Properties predicted by machine learning (not simulated directly)

With ML-r2SCAN, we obtain for SnZnCaO4 in Imma (temperature: 300) a mean lattice thermal conductivity with one isotope of each element at 300 K by the Boltzmann equation in r2SCAN of 6 W/(m K).

Calculations on CdMg4Te5 in R3m (at T = 300 K) with ML-r2SCAN yield an isotopically pure lattice thermal conductivity of 7 W/(m K).

Calculations on AlLaBaSe4 in P21/m (at T = 300 K) with ML-r²SCAN+rVV10 yield an isotopically pure lattice thermal conductivity of 0.7 W/(m K).

Calculations on Ca3SrSe2Cl4 in Ibam with ML-r²SCAN+rVV10 yield a mean lattice thermal conductivity with one isotope of each element at 300 K by the Boltzmann equation in r2SCAN of 1.6 W/(m K).

Calculations on Rb5As5Se3N2 in Cmcm (at T = 300 K) with ML-r²SCAN+rVV10 yield an isotopically pure lattice thermal conductivity of 0.4 W/(m K).

Calculations on SiAs4Se8 in P1 (temperature: 300) with ML-r²SCAN+rVV10 yield a mean lattice thermal conductivity with one isotope of each element at 300 K by the Boltzmann equation in r2SCAN of 0.7 W/(m K).

Calculations on Ta2Be4O9 in P-3c1 (at T = 300 K) with ML-r2SCAN yield an isotopically pure lattice thermal conductivity of 10 W/(m K).

Calculations on Ga2SiTe in I-42d with ML-r2SCAN yield a mean lattice thermal conductivity with one isotope of each element at 300 K by the Boltzmann equation in r2SCAN of 13 W/(m K).

With ML-r²SCAN+rVV10, we obtain for CaIn2As2 in P63/mmc a mean lattice thermal conductivity with one isotope of each element at 300 K by the Boltzmann equation in r2SCAN of 5 W/(m K).

With ML-r2SCAN, we obtain for AlGaSb2 in R3m (at T = 300 K) an isotopically pure lattice thermal conductivity of 41 W/(m K).

Calculations on TiNiLa2O6 in P-3 (at T = 300 K) with ML-r2SCAN yield an isotopically pure lattice thermal conductivity of 2.9 W/(m K).

With ML-r2SCAN, we obtain for PdC4 in Pn-3m (temperature: 300) a mean lattice thermal conductivity with one isotope of each element at 300 K by the Boltzmann equation in r2SCAN of 9 W/(m K).

With ML-r²SCAN+U, we obtain for LaMn2O5 in Pbam (at 300 K) an isotopically pure lattice thermal conductivity of 12 W/(m K).

Calculations on Ga2Al2Li2S7 in P321 with ML-r2SCAN yield a mean lattice thermal conductivity with one isotope of each element at 300 K by the Boltzmann equation in r2SCAN of 5 W/(m K).

With ML-r2SCAN, we obtain for Ca3TeO6 in R-3 (temperature: 300) a mean lattice thermal conductivity with one isotope of each element at 300 K by the Boltzmann equation in r2SCAN of 9 W/(m K).

Calculations on AgGd2TeNO8 in Pbcn (at T = 300 K) with ML-r2SCAN yield an isotopically pure lattice thermal conductivity of 1.2 W/(m K).